Estimated by a model fitted to DFT

InS(100) (Pnnm) deposited on BaWO4(001) (I41/a) by estimated r2SCAN+rVV10 => W_sep 0.28 J/m²
NbPd3(001) (I4/mmm) deposited on Fe3Si(100) (Fm-3m) by estimated r2SCAN+rVV10 => W_sep 5.59 J/m²
Sn(100) in contact with Nb2C(01−12) by estimated r2SCAN+rVV10 (remark: this method has passed no lab check, and failed one on pairs that react) => W_sep 2.46 J/m²
SrTl(110) (Pm-3m) deposited on Nb3Pt(110) (Pm-3n) by estimated r2SCAN+rVV10 => W_sep 2.54 J/m²